Compound & Space group & Case & Theory & Remark & Ionization potential (IP) [eV] \\
\hline
AlGe$_{2}$As (100) surface & I-42d, no. 122 & - & ML-r2SCAN & - & 4.9 \\
BaIr4S8 & C2/m & (010) surface & ML-r2SCAN & - & 4.7 \\
Ra$_{3}$Si$_{4}$P$_{6}$ (001) surface & P2$_{1}$/m, no. 11 & - & ML-r2SCAN & - & 3.8 \\
Ra$_{4}$C$_{3}$O$_{10}$ (001) surface & I4/mmm, no. 139 & - & ML-r2SCAN & - & 3.9 \\
Cd$_{2}$GeSiP$_{4}$ (102) surface & I-4, no. 82 & - & ML-r2SCAN & - & 5.6 \\
PbTeO$_{3}$ (11-20) surface & R-3, no. 148 & - & ML-r²SCAN+rVV10 & - & 5.5 \\
Bi$_{3}$TiNbO$_{9}$ (010) surface & P2$_{1}$, no. 4 & - & ML-r2SCAN & - & 6.6 \\
TmCuW$_{2}$O$_{8}$ (010) surface & P2/c, no. 13 & - & ML-r2SCAN & 4f levels left out & 5.0 \\
In$_{2}$TiO$_{5}$ (011) surface & Cmcm, no. 63 & - & ML-r²SCAN+rVV10 & - & 6.8 \\
Hg$_{2}$AuAsO$_{4}$ (201) surface & Pbam, no. 55 & - & ML-r2SCAN & - & 6.4 \\
FrInS$_{2}$ (0001) surface & R-3m, no. 166 & - & ML-r2SCAN & - & 2.1 \\
NaSSnSi$_{2}$N$_{5}$ (10-1) surface & P2$_{1}$, no. 4 & - & ML-r2SCAN & - & 4.6 \\
AcOCl (001) surface & P4/nmm, no. 129 & - & ML-r2SCAN & - & 7.1 \\
K8CdSb2O10 & P-1 & (010) surface & ML-r2SCAN & - & 3.2 \\
Li$_{3}$LaTi$_{2}$Ta$_{2}$O$_{12}$ (100) surface & Pn-3, no. 201 & - & ML-r2SCAN & - & 6.0 \\
In$_{5}$As$_{2}$P$_{3}$O$_{20}$ (001) surface & P2$_{1}$, no. 4 & - & ML-r2SCAN & - & 7.9 \\